According to ML-r2SCAN+rVV10 with HSE06 band edges, the Fd-3m MgAl<sub>2</sub>O<sub>4</sub>(110)/P4<sub>3</sub>2<sub>1</sub>2 Cu<sub>2</sub>S(101) heterojunction has an E<sub>v</sub>(MgAl<sub>2</sub>O<sub>4</sub>) - E<sub>v</sub>(Cu<sub>2</sub>S) of -2.89 eV. According to ML-RPBE, a (0 6 1)-oriented Hf<sub>2</sub>TaC surface (space group #5) has a N adsorption energy (RPBE) of -3.05 eV. At the ML-DFT-r2SCAN level, Lu<sub>6</sub>Cr<sub>4</sub>Cd<sub>3</sub>Se<sub>12</sub>S<sub>6</sub> (space group #227) shows an electronic dielectric constant of 8.1. According to ML-r2SCAN+rVV10, amorphous Ti62S29Si9 oxide (remark: a learned potential made the glass) has a Young's modulus of 73 GPa. At the ML-HSEsol level, ordered MgSiAs<sub>0.5</sub>Sb<sub>1.5</sub> (space group #5) shows a static ε<sub>r</sub> of 11.7. According to ML-DFT-HSE06, the (1 1 0) facet of Sr<sub>3</sub>V<sub>2</sub>O<sub>8</sub> (strontium orthovanadate) (space group #64) (from the bulk band edges) has an IP of 6.96 eV. According to ML-r2SCAN+rVV10, amorphous As<sub>17</sub>Ti<sub>22</sub>Sb<sub>5</sub>Se<sub>56</sub> (remark: a learned potential made the glass) has a Young's modulus of 29.1 GPa. According to ML-DFT-r2SCAN, a (0 0 1)-oriented La<sub>4</sub>Sb<sub>2</sub>O surface (space group #139) has a γ<sub>surf</sub> of 0.53 J/m2. At the ML-r2SCAN with HSE06 band edges level, strontium-site thulium (TmSr) in Sr<sub>4</sub>Ta<sub>2</sub>O<sub>9</sub> (space group #176) (remark: further charges may be stable; 4f levels left out) shows a trap level E<sub>t</sub> − E<sub>v</sub> (+1/0) of 4.97 eV. At the ML-r2SCAN with HSE06 band edges level, a sulfur-on-indium antisite defect (SIn) in CuInS<sub>2</sub> (copper indium disulfide) (space group #122) (remark: further charges may be stable) shows a trap level E<sub>t</sub> − E<sub>v</sub> (+1/0) of 0.32 eV. According to ML-r2SCAN+rVV10, a (0001) slab of Cs2ZnCdCl6 (space group R-3m) has a γ<sub>surf</sub> of 0.24 J/m2. According to ML-DFT-r2SCAN, a neutral silver monovacancy (v<sub>Ag</sub>) in RaAg<sub>2</sub>CuV<sub>2</sub>O<sub>8</sub> (space group #2) (in the silver-rich limit) has a defect formation enthalpy ΔH<sub>f</sub> of 0.92 eV. At the ML-r2SCAN+rVV10 level, the Ru(0001)/monolayer ZrS<sub>3</sub> junction shows an unrelaxed work of adhesion of 2.99 J/m2. According to an ML model of the study of a defect (r2SCAN, against HSE06's band edges), F on S's site in CuGaSeS (space group I212121) (remark: further charges may be stable) has a defect formation energy at mid-gap under the most favorable growth conditions of 1.56 eV. According to ML-DFT-r2SCAN, TmNiB<sub>2</sub> (space group #62) has a shear modulus G of 123 GPa. According to ML-DFT-r2SCAN, Sc<sub>4</sub>Ru<sub>2</sub>RhGe (space group #166) has a shear modulus G of 55 GPa.